Estimates, from a fitted model

# ML-estimated volume per atom [Å³/atom]; ML-estimated thermal conductivity [W/(cm K)]; ML-estimated shear modulus [gigapascals]
F2 K1 O2 V1: 14.86, 0.0153, 17.2
Ni2 Pb1 Sm2 [No. 127]: 21.5, 0.168, 30.3
K2 Sb4 Zn5: 26.5, 0.0184, 12.4
Ba2 Ca2 Eu1 O8 Ti3: 14.19, 0.0184, 68
SrPtSb2: 26.1, 0.110, 28.1
As1 Fe1 Ga1: 15.68, 0.0499, 49.4
Al9 Rb4 Te9: 33.3, 0.0174, 12.2
Cu4 La2 O7: 12.47, 0.0351, 53
Cl1 Cs1 Pb1 S4 Sr2: 29.2, 0.0064, 15.8
C6 Fe2 N1 O14 V4: 12.69, 0.0403, 30.4
H5 Na3 S16 Se4: 21.2, 0.0110, 7.0
B3 O8 S1: 10.87, 0.070, 32.1
Pr6Fe13Sn: 18.39, 0.051, 32.3
Cu1 Na2 Nb3 Sb1: 20.4, 0.090, 34.8
Ag2 Cd2 Ge2 Li4 S9: 21.3, 0.0116, 17.6
MnH4I2O2: 17.53, 0.0124, 8.7
RbRh6: 16.85, 0.409, 78
F5 H8 Nb1 O1 P2: 10.60, 0.0155, 8.2
Mn8 Si9 Sr4: 18.40, 0.0485, 58
Bi2 C15 S15 W3: 22.8, 0.0267, 7.8
Eu2 Li1 O6 Sn1: 12.29, 0.0461, 63
Rb2HfMo2O9: 17.93, 0.0153, 19.4
B2 Mn1 Ni5 O10: 9.34, 0.0496, 74
La3Ga1.84Al0.16C4: 18.26, 0.0274, 51
N2SY2 [C2/c]: 16.55, 0.057, 64
CuI2H8C2N4O2: 13.14, 0.0158, 7.4
Rb2ZnO4: 17.92, 0.0112, 15.2
Rb3Zn2SbO6: 16.19, 0.0138, 29.0
CaAuF5: 15.76, 0.0135, 13.2
Cs8 Mn1 S29 Sn9 Ti3: 28.9, 0.0065, 11.9
Ge4 Ir12 Mg3 [No. 220]: 14.77, 0.057, 84
Br5 Sb1: 36.6, 0.0079, 4.54